Surrogate-model predictions

Im-3m Li(110) on Pm-3m YZn(110); estimated r²SCAN+rVV10; work of separation 1.49 J m⁻²